- Sr3Sn2O7 (Cmmm), (221) surface, from the bulk band edges: ML-DFT-HSE06 ionization energy 6.4 eV
- F$_7$TiU (P2$_1$), (102) facet, from the bulk band edges: ML-r2SCAN+U ionization energy 5.8 eV
- trirutile Fe$_2$O$_6$Te, (001) facet, from the bulk band edges: ML-r2SCAN+U ionization energy 6.4 eV
- FeK$_4$Te$_3$ (Cc), (010) facet, from the bulk band edges: ML-r2SCAN+rVV10 ionization energy 3.2 eV
- MnSbY (F-43m), (100) facet, from the bulk band edges: ML-DFT-HSE06 ionization energy 3.8 eV
- CaGa2Se4 (Cccm), (010) surface, from the bulk band edges: ML-r2SCAN+rVV10 ionization energy 4.8 eV
- Ba$_3$CoO$_9$V$_2$ (Cmcm), (110) facet, from the bulk band edges: ML-r2SCAN+U ionization energy 4.7 eV
- BNd$_3$O$_6$ (Cmc2$_1$), (110) facet, from the bulk band edges: ML-DFT-r2SCAN (remark: 4f levels left out) ionization energy 5.0 eV
- FeO$_4$Zn$_3$ (Amm2), (011) facet, from the bulk band edges: ML-r2SCAN+rVV10 ionization energy 4.8 eV
- Al$_2$FeO$_6$Sn (P-1), (011) facet, from the bulk band edges: ML-DFT-HSE06 ionization energy 5.8 eV
- RbBaSb (P63/mmc), (10-11) surface, from the bulk band edges: ML-DFT-r2SCAN ionization energy 2.2 eV
- CsGeS$_4$Y (P2$_1$), (001) facet, from the bulk band edges: ML-r2SCAN+rVV10 ionization energy 3.9 eV
- Y2N3 (C2/m), (021) surface, from the bulk band edges: ML-DFT-r2SCAN ionization energy 3.6 eV
- Al$_3$HgInMg$_2$Te$_9$ (P2$_1$/m), (001) facet, from the bulk band edges: ML-DFT-HSE06 ionization energy 5.8 eV
- FeMnSe$_2$ (I-42d), (110) facet, from the bulk band edges: ML-DFT-HSE06 ionization energy 6.1 eV
- CdMgS$_2$ (P-4m2), (114) facet, from the bulk band edges: ML-DFT-HSE06 ionization energy 6.9 eV
- Br$_6$In$_2$Sn (P-1), (11-2) facet, from the bulk band edges: ML-r2SCAN+rVV10 ionization energy 6.4 eV
- Sr2BaGe2O7 (P-421m), (110) surface, from the bulk band edges: ML-r2SCAN+U ionization energy 5.7 eV
- In$_2$O$_3$ (P2$_1$/c), (10-1) facet, from the bulk band edges: ML-DFT-HSE06 ionization energy 7.4 eV
- O$_3$PbTi (Cc), (22-3) facet, from the bulk band edges: ML-DFT-r2SCAN ionization energy 6.1 eV
- SrV2F12 (P21), (010) surface, from the bulk band edges: ML-DFT-HSE06 ionization energy 11.6 eV
- KAs4O6I (P6/mmm), (20-21) surface, from the bulk band edges: ML-DFT-r2SCAN ionization energy 5.8 eV
- alpha-hexacelsian (Al$_2$BaO$_8$Si$_2$), (11-20) facet, from the bulk band edges: ML-DFT-r2SCAN ionization energy 8.1 eV
- Cs$_2$O$_{11}$Sb$_4$ (C2/m), (201) facet, from the bulk band edges: ML-DFT-r2SCAN ionization energy 6.7 eV
- BiAs3S6 (P21/m), (100) surface, from the bulk band edges: ML-DFT-HSE06 ionization energy 5.6 eV
- Co$_2$Ni$_3$O$_8$ (C2/m), (100) facet, from the bulk band edges: ML-DFT-HSE06 ionization energy 7.3 eV
- Cu$_8$Ga$_7$BO$_{16}$ (Pbcm), (100) face, from the bulk band edges: ML-DFT-HSE06 ionization energy 5.8 eV
- In$_2$P$_2$Sr (P2$_1$/m), (10-1) facet, from the bulk band edges: ML-r2SCAN+rVV10 ionization energy 3.6 eV
- Ca$_2$HfO$_4$ (P4$_1$22), (110) facet, from the bulk band edges: ML-DFT-r2SCAN ionization energy 5.3 eV
- ordered Rb$_{0.5}$Li$_{0.5}$Br (001) (#63), from the bulk band edges: ML-DFT-HSE06 ionization energy 7.1 eV
- KNiS$_4$Y$_2$ (Cmcm), (100) facet, from the bulk band edges: ML-DFT-HSE06 ionization energy 4.9 eV
- AgLaSrTe$_3$ (Cmcm), (001) facet, from the bulk band edges: ML-r2SCAN+rVV10 ionization energy 5.1 eV